Surrogate-model predictions

formula; symmetry; case; method; remark; transition level ε(+/0) measured from the VBM [eV]
polar orthorhombic HfO2; Pca2_1; Lu-for-Hf substitution next to an In-for-Hf substitution; ML-estimated HSE06; shallow levels aren't counted; 0.44